Machine-learning estimates for real and hypothetical materials (not calculations)

Formula, Symmetry, Case, Functional, E_f (close antisite pair) [eV]
PtMg, R-3m, "Mg and Pt on each other's sites, charge: 0", ML-r2SCAN meta-GGA, 2.01
rhombohedral Li3BaFeN3, R-3, "Li_Ba + Ba_Li antisite pair, charge: 0", ML-r2SCAN meta-GGA, 2.39
cubic TaWMn2, Fm-3m, "W_Mn + Mn_W antisite pair, charge: 0", ML-r2SCAN meta-GGA, 0.30
Gd4N2Se3, I213, "Gd and Se on each other's sites, charge: 0", ML-r2SCAN meta-GGA, 7.95
tetragonal La3Mn6In2Sn4B3, P4/mmm, "In_B + B_In antisite pair, charge: 0", ML-r2SCAN meta-GGA, 2.09
cubic Co2FeGe, Fm-3m, "Co_Fe + Fe_Co antisite pair, charge: 0", ML-r2SCAN meta-GGA, 0.86
rhombohedral La2Sn6AsRh5, R3, "Rh_Sn + Sn_Rh antisite pair, charge: 0", ML-r2SCAN meta-GGA, 2.48
orthorhombic Eu3VO6, Cmc2_1, "V–Eu antisite pair, charge: 0", ML-r2SCAN meta-GGA, 2.84
rhombohedral ordered Hg0.8Zn0.2Te, R3m, "Hg_Zn + Zn_Hg antisite pair, charge: 0", ML-r2SCAN meta-GGA, -0.10
CeAsO, I4/mmm, "Ce and As on each other's sites, charge: 0", ML-r2SCAN meta-GGA, 5.05
orthorhombic Sc5Sn8Ir3Pd6, Immm, "Sn_Pd + Pd_Sn antisite pair, charge: 0", ML-r2SCAN meta-GGA, 1.13
orthorhombic MgZn16, Cmcm, "Mg_Zn + Zn_Mg antisite pair, charge: 0", ML-r2SCAN meta-GGA, -0.01
SiAs2Te4, R-3m, "As and Si on each other's sites, charge: 0", ML-r²SCAN+rVV10, -0.04
trigonal Sc9AgRu2Pt6, P-3m1, "Ag_Pt + Pt_Ag antisite pair, charge: 0", ML-r2SCAN meta-GGA, -0.18
Mg2GaAsN4, Pmn21, "Ga and Mg on each other's sites, charge: 0", ML-r2SCAN meta-GGA, 0.21
triclinic RhIr7Si8, P-1, "Rh_Ir + Ir_Rh antisite pair, charge: 0", ML-r2SCAN meta-GGA, -0.12
monoclinic Hf3BiCd2O6, C2/m, "Hf_Cd + Cd_Hf antisite pair, charge: 0", ML-r2SCAN meta-GGA, 3.69
Ca2MnTaO6, P-1, "Mn and Ta on each other's sites, charge: 0", ML-r²SCAN+U, 0.45
tetragonal YZrPt6, P4/mmm, "Zr_Y + Y_Zr antisite pair, charge: 0", ML-r2SCAN meta-GGA, 0.04
hexagonal Y3Ir2AuIn3, P-62m, "Y_Ir + Ir_Y antisite pair, charge: 0", ML-r2SCAN meta-GGA, 2.84
orthorhombic Bi2Se3, Pnma, "Bi_Se + Se_Bi antisite pair, charge: 0", ML-r²SCAN+rVV10, 2.35
ZrGe, P213, "Ge and Zr on each other's sites, charge: 0", ML-r2SCAN meta-GGA, 3.93
Mg6CuIn2, P-62m, "Cu and Mg on each other's sites, charge: 0", ML-r2SCAN meta-GGA, 0.69
Na3Mg13B4N3, Pm, "Mg and N on each other's sites, charge: 0", ML-r2SCAN meta-GGA, 3.31
rhombohedral Ca3La2Cu6, R-3m, "Cu_Ca + Ca_Cu antisite pair, charge: 0", ML-r2SCAN meta-GGA, 1.60
UZr3C4, I4132, "C and U on each other's sites, charge: 0", ML-r2SCAN meta-GGA, 12.07
La3Pt2Zn2Ga4, Immm, "Ga and Pt on each other's sites, charge: 0", ML-r2SCAN meta-GGA, 0.12
tetragonal VZn3, I4/mmm, "Zn–V antisite pair, charge: 0", ML-r2SCAN meta-GGA, 1.33
HfNbAl4, F-43m, "Al and Hf on each other's sites, charge: 0", ML-r2SCAN meta-GGA, 2.12
rhombohedral ordered Ga0.5Al0.5As0.5P0.5, R3m, "P_Ga + Ga_P antisite pair, charge: 0", ML-r2SCAN meta-GGA, 2.67
Ti9N7, I4/mcm, "N and Ti on each other's sites, charge: 0", ML-r2SCAN meta-GGA, 10.02
tetragonal Ni2RhSi6, I4/mmm, "Rh_Ni + Ni_Rh antisite pair, charge: 0", ML-r2SCAN meta-GGA, 0.03